Machine-learning estimates, not calculations

## YbHg(110)/Hf(10-11) interface
estimated r2SCAN+rVV10 results
work of separation: 2.55 J/m²

## PbTe(100)/cubic GaN(100) interface
estimated r2SCAN+rVV10 results
work of separation: 2.06 J/m²

## Fm-3m TbAs(100) on Pm-3m TmIn3(100)
estimated r2SCAN+rVV10 results
work of separation: 1.39 J/m²

## ZrSi(010)/PtGe2(110) interface
estimated r2SCAN+rVV10 results
work of separation: 1.91 J/m²

## TiC(110) (rock salt type) with a Tl(0001) overlayer
estimated r2SCAN+rVV10 results
remark: this method has passed no lab check, and failed one on pairs that react
work of separation: 1.78 J/m²

## Ta5Si3(110)/TmTl(100) interface
estimated r2SCAN+rVV10 results
work of separation: 3.21 J/m²

## LaBi(100)/AgSbF6(100) interface
estimated r2SCAN+rVV10 results
remark: this method failed a lab check: work of separation
work of separation: 1.22 J/m²

## BaO2(001)/AlNbO4(20-1) interface
estimated r2SCAN+rVV10 results
work of separation: 0.45 J/m²